Compound  Space group  Method  Abbe number (νd)
CoO(OH)  Pmn21  ML-r2SCAN+U shifted to the HSE06 gap  19.8
CsGeNbS₅  P-1  ML-r2SCAN+rVV10 shifted to the HSE06 gap  6.5
AlSrNaF₆  P-31c  ML-r2SCAN shifted to the HSE06 gap+SOC  111
corundum-type Nb₂Co₄O₉  -  ML-r2SCAN+U shifted to the HSE06 gap  20.4
C₄H₁₀ClTiO  P-1  ML-r2SCAN+rVV10 shifted to the HSE06 gap  41.9
ZrSi₂N₄  Cmce  ML-r2SCAN shifted to the HSE06 gap  21.2
TaSnPrO₆  P-31c  ML-r2SCAN shifted to the HSE06 gap  37.9
Ta₂Rb₈O₉  P-1  ML-r2SCAN shifted to the HSE06 gap  39.5
Y(GeN2)F  Cmcm  ML-r2SCAN shifted to the HSE06 gap  28.5
B₂Si₂O₇  Amm2  ML-r2SCAN shifted to the HSE06 gap  96
ZrO(CO3)  C2/m  ML-r2SCAN+rVV10 shifted to the HSE06 gap  42.7
CuCs₂Br₃  C2/c  ML-r2SCAN+rVV10 shifted to the HSE06 gap  32.0
Rh₄Al₃ScO₁₂  P2  ML-r2SCAN+rVV10 shifted to the HSE06 gap  14.3
InK₂Rb₃I₆  C2/m  ML-r2SCAN+rVV10 shifted to the HSE06 gap  16.5
MnNa₈O₆  R-3  ML-r2SCAN+U shifted to the HSE06 gap  10.5
Lu₃NO₇  C222₁  ML-r2SCAN shifted to the HSE06 gap  27.4
Au₂MgCa₈Na₄O₂₄  Cc  ML-r2SCAN shifted to the HSE06 gap  22.2
InZnCs₂Fr₂H₉  P-1  ML-r2SCAN shifted to the HSE06 gap  21.8
SrBeTi(PO4)3  Cc  ML-r2SCAN+U shifted to the HSE06 gap  21.9
C₈H₁₆N₂O₄  P2₁/c  ML-r2SCAN+rVV10 shifted to the HSE06 gap  56.4
SnCd₂Tl₃Cl₉  P-3m1  ML-r2SCAN shifted to the HSE06 gap  15.9
UK₂CsF₈  I4/mmm  ML-r2SCAN+U shifted to the HSE06 gap  51.6
SrHgNiO4  P21/m  ML-r2SCAN+U shifted to the HSE06 gap  7.7
SrTl2HfF8  Pmmm  ML-r2SCAN shifted to the HSE06 gap  39.4